Estimated by a model fitted to DFT

With estimated r2SCAN+rVV10, we obtain for P42/mnm MoO2(001) on Pm-3n Mo3Ga(100) a work of separation of 3.37 J/m². Calculations on MoP(0001) (P-6m2) on a MoB(001) (I4_1/amd) substrate with estimated r2SCAN+rVV10 yield a work of separation of 5.59 J/m². Calculations on BP(110) (F-43m) on a CdZnTe2(100) (P-4m2) [zincblende (110)] substrate with estimated r2SCAN+rVV10 yield a work of separation of 0.84 J/m². With estimated r2SCAN+rVV10, we obtain for HfB2(0001) (P6/mmm) on a MoO2(10-1) (P2_1/c) substrate a work of separation of 4 J/m². Calculations on TiO2(112) (I4_1/amd) on a LaAlO3(01-12) (R-3c) substrate with estimated r2SCAN+rVV10 yield a work of separation of 1.96 J/m². With estimated r2SCAN+rVV10, we obtain for Ni3Sn4(001) (C2/m) on a Pd3Sn(100) (Pm-3m) substrate a work of separation of 3.6 J/m². Calculations on MnPd(001) (P4/mmm) on a Ti3InN(110) (Pm-3m) substrate with estimated r2SCAN+rVV10 yield a work of separation of 3.86 J/m². With estimated r2SCAN+rVV10, we obtain for NdS(100) (Fm-3m) on a Cr2AlC(10-10) (P6_3/mmc) substrate a work of separation of 1.3 J/m². Calculations on P63/mmc Nb2AlC(0001) on F-43m GaN(111)B with estimated r2SCAN+rVV10 (remark: this method failed a lab check: work of separation) yield a work of separation of 4.83 J/m². Calculations on TaRu(111) (P4/mmm) on a Pd3S(111) (Cmcm) substrate with estimated r2SCAN+rVV10 yield a work of separation of 4.57 J/m². Calculations on SrHfO3(010) (Pnma) on a VFeSb(100) (F-43m) substrate with estimated r2SCAN+rVV10 yield a work of separation of 1.76 J/m². Calculations on Pm-3m LaCd(110) on P63/mcm Zr5Si3(10-10) with estimated r2SCAN+rVV10 yield a work of separation of 2.55 J/m².